Estimated by a model fitted to DFT

estimated HSE06 predicts that Ti on Zn's site next to a vacancy of Zn in InGaZnO4 (space group P2/m) (an ordered alloy) has a stabilization energy of the pair in Ti_Zn(+2) + v_Zn(-1) → Ti_Zn–v_Zn(+1) of 1.27 eV.

ML-predicted r2SCAN predicts that mobile interstitial F with charge +1 in GaAs (space group F-43m) (zinc-blende) has an energy barrier for diffusion (excluding formation) of 1.33 eV.

ML-estimated r2SCAN gives the +4 state of Ti(i) in wurtzite ZnO an activation energy for migration of 1.46 eV.

ML-predicted HSE06 gives interstitial C next to interstitial Ga in β-Ga2O3 (remark: shallow levels aren't counted) an energy of the +3/+1 transition above the valence band top of 3.37 eV.

estimated HSE06 gives one Se atom in place of a host O atom directly beside F at an interstitial site in baddeleyite-type HfO2 a pair binding energy for a Fermi level at the host's own trapped hole's level of 0.63 eV.

estimated HSE06 predicts that Na on Ga's site next to interstitial Mn in wurtzite GaN has a defect-pair binding energy for Na_Ga(-1) + Mn_i(+2) → Na_Ga–Mn_i(+1) of 3.32 eV.

ML-HSE06 gives the nearest-neighbour pair of Mo occupying one Al site and a single Ge atom replacing Al in wurtzite AlN a binding energy (positive if they attract) (between neutral defects) of 1.2 eV.

surrogate HSE06 predicts that a complex of an aluminum atom occupying a silicon site and interstitial fluorine in 4H-SiC has a binding energy (positive if they attract) (Al_Si(-1) + F_i(-1) → Al_Si–F_i(-2)) of -0.27 eV.

ML-HSE06 predicts that one C atom in place of a host O atom next to Sn occupying one La site in rhombohedral LaAlO3 (remark: shallow levels aren't counted) has a +7/+5 level, VBM-referenced of 1.34 eV.

ML-predicted HSE06 gives an interstitial Cr atom and one Ca atom in place of a host Zr atom side by side in monoclinic ZrO2 a reaction energy gain for Ca_Zr(0) + Cr_i(+3) → Ca_Zr–Cr_i(+3) of 0.47 eV.

ML-predicted HSE06 gives P in place of one C atom next to a Pd atom occupying a C site in C (space group Fd-3m) a Fermi-level-dependent binding energy at mid-gap of 0.96 eV.

ML-predicted HSE06 predicts that an extra, interstitial Mn atom beside La at a Hf site in HfZrO4 (space group Pc) (an ordered alloy) has a reaction energy gain for La_Hf(-1) + Mn_i(-1) → La_Hf–Mn_i(-2) of 0.14 eV.

ML-r2SCAN predicts that Si_C–V_C pair in rock-salt TaC has a migration energy of 3.95 eV.

estimated HSE06 predicts that Nb in place of one Be atom next to S replacing an O atom in wurtzite BeO (space group P63mc) has a binding energy of the 0 complex of 0.99 eV.

ML-r2SCAN gives the -6 state of Sr substituting Ge and migrating via a Ge vacancy in rutile GeO2 a rate-limiting migration barrier of 2.61 eV.

ML-HSE06 gives the nearest-neighbour pair of Ga at a site normally held by Si and an interstitial N atom in silicon a binding energy (positive if they attract) (Ga_Si(-1) + N_i(+1) → Ga_Si–N_i(0)) of 0.93 eV.

ML-predicted HSE06 gives one Al atom in place of a host In atom in the first coordination shell of one Ag atom in place of a host In atom in zinc-blende InP (space group F-43m) (remark: shallow levels aren't counted) a transition level below conduction band (0/-1) of 1.1 eV.

estimated HSE06 predicts that a nearest-neighbor pair of the O vacancy and substitutional C on the O sublattice in rutile TiO2 (remark: shallow levels aren't counted) has a +8/+6 thermodynamic level (from VBM) of 1.88 eV.

ML-predicted r2SCAN predicts that N-site Mn with an adjacent N vacancy in TaN (WC-type) has a migration barrier of 4.74 eV.

ML-predicted HSE06 predicts that the F_O-Na_In complex in c-In2O3 has a defect-pair binding energy for F_O(+1) + Na_In(0) → F_O–Na_In(+1) of 0.81 eV.

surrogate HSE06 gives a complex of In substituting for Si and a Si atom occupying a N site in beta-Si3N4 a binding energy (positive if they attract) (Fermi level at the conduction band's bottom) of -0.49 eV.

ML-predicted r2SCAN gives tantalum migration by the interstitial mechanism in Y3Al5O12 (space group Ia-3d) (garnet, charge +2) a long-range migration barrier of 1.4 eV.

ML-predicted HSE06 predicts that I on S's site next to interstitial Na in bulk 2H-MoS2 has an association energy for I_S(+1) + Na_i(+1) → I_S–Na_i(+2) of -0.43 eV.

estimated HSE06 predicts that the Mo_Al-Co_i pair in corundum (Al2O3) has a binding energy (positive if they attract) (Mo_Al(+1) + Co_i(+1) → Mo_Al–Co_i(+2)) of 0.03 eV.